Surrogate-model predictions

B4 zinc monoxide, Mg_Zn–C_Zn complex by ML-HSE06 → complex binding energy (neutral defects, positive = bound) 0.24 eV
cubic cadmium(II) telluride (space group F-43m), diffusion of the Mo_Cd-V_Cd complex, zinc-blende, q = 0 by surrogate r2SCAN → migration barrier 1.71 eV
wurtzite GaN (space group P63mc), La on Ga's site next to S on N's site by estimated HSE06 → complex binding energy (Fermi energy at the conduction band edge, positive = bound) -0.11 eV
w-aluminium nitride, V_N–Mo_Al complex by ML-predicted HSE06 → complex binding energy (Mo_Al^{0} + V_N^{+} -> (Mo_Al–V_N)^{+}, positive = bound) 1.43 eV
alpha-aluminum(III) oxide (space group R-3c), Si_Al–Be_Al complex by ML-predicted HSE06 → complex binding energy (Be_Al^{+} + Si_Al^{+} -> (Be_Al–Si_Al)^{2+}, positive = bound) -0.08 eV
cubic elemental silicon (space group Fd-3m), aluminum hopping between interstitial positions, diamond-cubic, q = +3 by surrogate HSE06 → migration barrier 1.06 eV
hexagonal germanium(IV) oxide, Na_i–N_O complex by surrogate HSE06 → complex binding energy (N_O^{0} + Na_i^{+} -> (N_O–Na_i)^{+}, positive = bound) 0.11 eV
YF3 (space group Pnma), As migration by the interstitial mechanism, orthorhombic, charge -1 by estimated HSE06 → migration barrier 0.56 eV
2H-WS2 (space group P63/mmc), Sc on W's site next to interstitial H by ML-HSE06 → complex binding energy (Sc_W^{-} + H_i^{+} -> (Sc_W–H_i)^{0}, positive = bound) 1.06 eV
zinc-blende carborundum, Be_Si–B_Si complex by estimated HSE06 (remark: shallow levels aren't counted) → E_CBM - E(0/-) 1.74 eV
cubic gallium monophosphide (space group F-43m), diffusion of the F_P-V_P complex, zinc-blende, q = +3 by ML-estimated r2SCAN → migration barrier 2.41 eV
bixbyite diindium trioxide (space group Ia-3), Zr_In–Ca_In complex by ML-HSE06 → complex binding energy (Ca_In^{-} + Zr_In^{+} -> (Ca_In–Zr_In)^{0}, positive = bound) 0.54 eV
cubic yttrium sesquioxide, Li_i–As_O complex by surrogate HSE06 → complex binding energy (As_O^{+} + Li_i^{+} -> (As_O–Li_i)^{2+}, positive = bound) 0.12 eV
cubic carbon (space group Fd-3m), Cu_i–O_C complex by surrogate HSE06 (remark: shallow levels aren't counted) → E(+/0) - E_VBM 2.06 eV
ferroelectric orthorhombic hafnium(IV) oxide, K_i–C_O complex by estimated HSE06 (remark: shallow levels aren't counted) → E(-/3-) - E_VBM 5.9 eV
monoclinic ZrO2 (space group P21/c), Ag on Zr's site next to Be on Zr's site by surrogate HSE06 (remark: shallow levels aren't counted) → E(-/2-) - E_VBM 1.67 eV
cubic zinc monosulfide (space group F-43m), arsenic hopping between interstitial positions, zinc-blende, q = +1 by ML-r2SCAN → migration barrier 0.83 eV
orthorhombic disilicon dinitride oxide (space group Cmc2_1), Cu_i–O_N complex by ML-estimated HSE06 (remark: shallow levels aren't counted) → E(0/2-) - E_VBM 5.3 eV
h-boron nitride, P_N–Mn_B complex by surrogate HSE06 → complex binding energy (Fermi energy at mid-gap, positive = bound) 1.09 eV
monoclinic hafnium zirconate (space group Pc), Sr_Hf–Si_Zr complex, an ordered alloy by ML-predicted HSE06 → complex binding energy (neutral defects, positive = bound) 1.54 eV
C-type scandium sesquioxide, F_i–Ca_Sc complex by ML-predicted HSE06 → complex binding energy (Ca_Sc^{-} + F_i^{-} -> (Ca_Sc–F_i)^{2-}, positive = bound) 0.07 eV
LiTaO3 (space group R3c), N migration by the vacancy mechanism, rhombohedral, on O's site, paired with a vacancy of O, charge -1 by ML-estimated HSE06 → migration barrier 3.5 eV
trigonal lanthanum sesquioxide (space group P-3m1), bismuth hopping between interstitial positions, hexagonal, q = +1 by surrogate r2SCAN → migration barrier 0.8 eV
tetragonal tin(II) oxide (space group P4/nmm), iron hopping between interstitial positions, tetragonal, q = +1 by estimated HSE06 → migration barrier 0.47 eV